Machine-learning estimates for materials that may not exist:

Mn15Si4Te6Rh5C2 (space group R3m) by ML-DFT (r2SCAN) → cohesive energy (E_coh) 4.2 eV per atom
orthorhombic Al9Os3RuS2 (aluminum osmium ruthenium sulfide) (space group P222_1, orthorhombic) by ML-DFT (r2SCAN) → cohesive energy (E_coh) 5.2 eV per atom
orthorhombic V15Pd2Ru4Br3 (vanadium palladium ruthenium bromide) (space group F222, orthorhombic) by ML-DFT (r2SCAN) → cohesive energy (E_coh) 4.8 eV per atom
rhombohedral Ca3BaO4 (calcium barium oxide) (space group R-3m, rhombohedral) by ML-r2SCAN+rVV10 → cohesive energy (E_coh) 5.6 eV per atom